| compound | symmetry | system | theory | remark | result |
|---|---|---|---|---|---|
| AlSb/AlAs0.125Sb0.875 on AlSb(001) | - | - | ML-HSE06 with spin–orbit coupling | this method failed a lab check | hole barrier from the first layer into the second 0.0 eV |
| AlAsP (P fraction 0.8125)/AlGaAs (Al fraction 0.375), strained to GaAs (001) | - | - | ML-HSE06 with spin–orbit coupling | this method failed a lab check | hole barrier from the first layer into the second -0.6 eV |
| melt-quenched amorphous Si0.41Al0.36Ti0.23O0.36N0.973 | - | - | ML-r2SCAN+rVV10 | a learned potential made the glass | formation energy -1.8 eV/atom |
| monoclinic ordered MgSn0.5Si0.5N2 | Pc, no. 7 | - | ML-r2SCAN, quasi-harmonic to first order | - | mean linear thermal expansion at 300 K by r2SCAN 4 10⁻⁶/K |
| crystalline Ta3ZrC4/Al2O3 interface, with 4.5 O/nm² at the interface | - | - | ML-r2SCAN | a learned potential made the glass | unrelaxed work of separation 2.4 J/m² |
| hexagonal Ti5Si3N | P63/mcm, no. 193 | (0001) facet | an ML model of the study of adsorption in HSE06 (starting from r2SCAN's structures) | - | adsorption energy of O by HSE06 -2.7 eV |
| melt-quenched amorphous La0.68Al0.32O0.586N0.61 | - | - | ML-r2SCAN | a learned potential made the glass | static dielectric constant 25 |
| hexagonal Ir6Cu3Sn2B2 | P-62m, no. 189 | - | ML-r2SCAN | - | bulk modulus 227 GPa |
| cubic ordered Cd0.5Zn0.5In2Se2S2 | F-43m, no. 216 | - | ML-r2SCAN | - | hole mass 1.1 m_e |
| LaSc2Zn | P4/mmm | (104) surface | ML-PBEsol | - | surface energy 1.1 J/m² |
| monoclinic Ge6AgTe5 | C2/m, no. 12 | (10-1) facet | ML-r2SCAN+rVV10 | - | work function 4.6 eV |
| hexagonal ordered ScHf0.5Zr0.5N2 | P-6m2, no. 187 | neutral N vacancy (VN), nitrogen-rich environment | ML-r2SCAN | - | formation energy 4.2 eV |
| hexagonal MnZr5 | P-62m, no. 189 | (11-21) facet | ML-r2SCAN | - | surface energy 1.8 J/m² |
| Nb | Pm-3n | dilute Pd solute | ML-r2SCAN | - | heat of solution from its element -1.1 eV |
| monoclinic LaFe2Ge2 | P21/m, no. 11 | (110) facet | an ML model of the study of adsorption in HSE06+D4 (starting from r2SCAN's structures) | - | adsorption energy of O by HSE06+D4 -1.3 eV |
| GaN(10-10)/ScIr2 interface | - | - | ML-r2SCAN | - | interface energy 1.0 J/m² |